Estimates for ideal, clean interfaces

Crystal & Functional & Remark & Work of separation [J/m²] \\
\hline
P63/mmc Nb2AlC(0001) on Pnma IrGe(011) & ML-r2SCAN+rVV10 & - & 4.42 \\
tetragonal Nb$_5$Se$_4$(110)/cubic YZn(110) interface & ML-r2SCAN+rVV10 & - & 1.82 \\
Immm V3B4(001) on Pm-3m ThRh3(110) & ML-r2SCAN+rVV10 & - & 5.43 \\
cubic Cu$_3$Au(110)/cubic BN(110) interface & ML-r2SCAN+rVV10 & this method failed a lab check: work of separation & 1.72 \\
film of cubic Rb2PtCl6(100) on anti-Ruddlesden–Popper Ca4Bi2O(001) & ML-r2SCAN+rVV10 & - & 0.3 \\
Ni$_2$Si(101) (Co2Si type) covered by Ca(111) & ML-r2SCAN+rVV10 & this method has passed no lab check, and failed one on pairs that react & 2.55 \\
orthorhombic Pd$_3$S(001)/tetragonal BaAl$_2$Te$_4$(100) interface & ML-r2SCAN+rVV10 & this method failed a lab check: work of separation & 1.16 \\
pyroxene-type BiGaO$_3$(100)/orthorhombic MgSiN$_2$(010) interface & ML-r2SCAN+rVV10 & - & 1.97 \\
antiperovskite Na$_3$OCl(110)/cubic MgSe$_2$(110) interface & ML-r2SCAN+rVV10 & - & 0.95 \\
P3221 SiO2(01-11) on Fddd RuAl2(111) & ML-r2SCAN+rVV10 & - & 2.36 \\
cubic ScPt(110)/cubic Fe(110) interface & ML-r2SCAN+rVV10 & - & 3.57 \\
cubic Mo$_3$Si(100)/cubic MgS(100) interface & ML-r2SCAN+rVV10 & this method failed a lab check: work of separation & 1.15 \\